Calculated results with some random noise added

* α-Al2O3 (space group R-3c), Ge on Al's site next to interstitial O: approximate HSE06 E_bind for neutral pair from neutral constituents (positive means attraction) 1.99 eV
* tetragonal SrTiO3 (space group I4/mcm), Al on Ti's site next to Mg on Ti's site: approximate HSE06 (remark: sensitive to the host's soft mode; the perfect host can distort, which the reference lacks) E_bind for Fermi energy at mid-gap (positive means attraction) -0.7 eV
* h-BN (space group P63/mmc), Al on B's site next to C on N's site: approximate HSE06 E_bind for (Al_{B}-C_{N})⁺ formed from Al_{B}⁰ + C_{N}⁺ (positive means attraction) 0.4 eV
* α-quartz SiO2 (space group P3221), C on O's site next to a vacancy of O: approximate HSE06 (remark: C_O–v_O(-1) has rearranged away from the named sites) E_bind for (C_{O}-v_{O})⁻ formed from C_{O}⁻ + v_{O}⁰ (positive means attraction) 1.64 eV
* diamond cubic Si (space group Fd-3m), Pt on Si's site next to interstitial Na: approximate HSE06 E_bind for (Pt_{Si}-Na_{i})²⁺ formed from Pt_{Si}⁺ + Na_{i}⁺ (positive means attraction) -0.5 eV
* C (space group Fd-3m), As on C's site next to N on C's site: approximate HSE06 E_bind for Fermi energy at the valence band edge (positive means attraction) -0.76 eV
* wurtzite AlN (space group P6_3mc), C_{N}-Mg_{Al} pair: approximate HSE06 E_bind for (C_{N}-Mg_{Al})²⁻ formed from C_{N}⁻ + Mg_{Al}⁻ (positive means attraction) -1.09 eV
* bixbyite In2O3 (space group Ia-3), Al_{In}-Zn_{In} pair: approximate HSE06 (remark: the host may rearrange around Al_In–Zn_In(+1); the host may rearrange around Zn_In(+1)) E_bind for Fermi level at the host's own trapped hole's level (positive means attraction) 0.38 eV
* monoclinic HfO2, v_{O}-H_{i} pair: approximate HSE06 (remark: the atom fills the vacancy) E_bind for (v_{O}-H_{i})⁺ formed from v_{O}⁰ + H_{i}⁺ (positive means attraction) 2.43 eV
* 4H-SiC, As_{Si}-B_{C} pair: approximate HSE06 E_bind for Fermi energy at the conduction band edge (positive means attraction) 1.32 eV
* monoclinic ZrO2 (space group P2_1/c), Hf_{Zr}-Mg_{Zr} pair: approximate HSE06 (remark: the host may rearrange around Hf_Zr–Mg_Zr(+1); the host may rearrange around Mg_Zr(+1)) E_bind for (Hf_{Zr}-Mg_{Zr})⁺ formed from Hf_{Zr}⁰ + Mg_{Zr}⁺ (positive means attraction) 0.19 eV
* zinc-blende GaAs, v_{As}-H_{i} pair: approximate HSE06 (remark: v_As–H_i can rearrange into a lower defect; v_As can rearrange into a lower defect) E_bind for (v_{As}-H_{i})²⁺ formed from v_{As}⁺ + H_{i}⁺ (positive means attraction) 1.61 eV